Neural-network predictions for possibly hypothetical materials (not calculations)

## Nb3In/AlSb (001) Schottky junction
ML-r²SCAN results
interface energy per unit area: 0.71 J/m^2

## TaB/ZnSe (001) Schottky junction
ML-r²SCAN results
interface energy per unit area: 1.93 J/m^2

## NiB on SiGe(110)
ML-r²SCAN results
interface energy per unit area: 0.60 J/m^2

## Bi/InAlP2 (110) Schottky junction
ML-r²SCAN results
interface energy per unit area: 0.66 J/m^2

## NiZn/O-terminated diamond (001) Schottky junction
ML-r²SCAN results
interface energy per unit area: -1.86 J/m^2

## InBi/InP (110) Schottky junction
ML-r²SCAN results
interface energy per unit area: 0.51 J/m^2

## RuAl on 4H-SiC(000-1)
ML-r²SCAN results
interface energy per unit area: 1.99 J/m^2

## ZrIr3 on ZnTe(001)
ML-r²SCAN results
interface energy per unit area: 0.87 J/m^2

## Hf2Pd on AlGaAs2(001)
ML-r²SCAN results
interface energy per unit area: 0.37 J/m^2

## NbCo2/Si (110) Schottky junction, with Sc segregated at the interface
ML-r²SCAN results
interface energy per unit area: -0.21 J/m^2

## ReO3/Ge (111) Schottky junction
ML-r²SCAN results
interface energy per unit area: -0.76 J/m^2

## Ni3Sb/AlAs (110) Schottky junction
ML-r²SCAN results
interface energy per unit area: 0.83 J/m^2

## MgRh/GaN (10-10) Schottky junction
ML-r²SCAN results
interface energy per unit area: 1.32 J/m^2

## V3Ir/ZnTe (001) Schottky junction
ML-r²SCAN results
interface energy per unit area: 1.63 J/m^2

## Zr2Si on 6H-SiC(000-1)
ML-r²SCAN results
interface energy per unit area: 1.60 J/m^2

## LuB2/Si (001) Schottky junction, with Te segregated at the interface
ML-r²SCAN results
interface energy per unit area: 1.31 J/m^2

## Mg5Ga2/InP (110) Schottky junction
ML-r²SCAN results
interface energy per unit area: 0.05 J/m^2

## HfRh3/InP (001) Schottky junction
ML-r²SCAN results
interface energy per unit area: -0.15 J/m^2

## YRh5/Ga2AsSb (110) Schottky junction
ML-r²SCAN results
interface energy per unit area: -0.90 J/m^2

## Au5Sn on InGaP2(001)
ML-r²SCAN results
interface energy per unit area: 0.26 J/m^2

## IrSi/CdSe (000-1) Schottky junction
ML-r²SCAN results
interface energy per unit area: 1.51 J/m^2

## HfH2/Si (001) Schottky junction
ML-r²SCAN results
interface energy per unit area: 1.05 J/m^2

## YGa on AlN(000-1)
ML-r²SCAN results
interface energy per unit area: 1.63 J/m^2

## Mo3Si/SiGe (001) Schottky junction
ML-r²SCAN results
interface energy per unit area: 1.48 J/m^2

## ErAs on GaP(110)
ML-r²SCAN results
interface energy per unit area: 0.65 J/m^2

## Hf2Ni/GaSb (001) Schottky junction
ML-r²SCAN results
interface energy per unit area: 0.28 J/m^2

## WSi2/AlGaAs2 (001) Schottky junction
ML-r²SCAN results
interface energy per unit area: 2.10 J/m^2

## Tb/Ga2AsSb (110) Schottky junction
ML-r²SCAN results
interface energy per unit area: -3.15 J/m^2

## TaV2/AlGaSb2 (001) Schottky junction
ML-r²SCAN results
interface energy per unit area: 0.57 J/m^2

## Re3B/InAlP2 (110) Schottky junction
ML-r²SCAN results
interface energy per unit area: 1.67 J/m^2

## YB2/O-terminated diamond (001) Schottky junction
ML-r²SCAN results
interface energy per unit area: -4.84 J/m^2

## SrGe/Ga2AsP (001) Schottky junction
ML-r²SCAN results
interface energy per unit area: -0.26 J/m^2